crystal	theory	remark	electron barrier [eV]
P42/mnm IrO2(101) on Fddd RuGa2(001)	ML-r2SCAN+rVV10 with HSE06 band edges	this method failed a lab check	0.78
cubic zirconium nitride (100) contact to rhombohedral Ba$_2$NF(0001)	ML-r2SCAN+rVV10 with HSE06 band edges	this method failed a lab check	0.54
tetragonal tantalum dioxide (100) contact to cubic zinc telluride (100), fit 2	ML-r2SCAN+rVV10 with HSE06 band edges	this method failed a lab check	1.31
hexagonal Ti$_2$GaC(0001) contact to C-type lutetium pyrosilicate (110)	ML-r2SCAN+rVV10 with HSE06 band edges	this method failed a lab check	1.22
tetragonal niobium arsenide (001) contact to trigonal MgO$_2$H$_2$(0001)	ML-r2SCAN+rVV10 with HSE06 band edges	this method failed a lab check	1.27
Fd-3m Pd13Te3(110) on I-42d AgGaSe2(110)	ML-r2SCAN+rVV10 with HSE06 band edges	this method failed a lab check	0.39
face-centered cubic palladium(100) contact to triclinic In$_4$Sn$_3$O$_{12}$(01$\bar{1}$)	ML-r2SCAN+rVV10 with HSE06 band edges	this method failed a lab check	0.01
I4/mmm NbPd3(001) on Fm-3m SrO(100), fit 2	ML-r2SCAN+rVV10 with HSE06 band edges	this method failed a lab check	0.74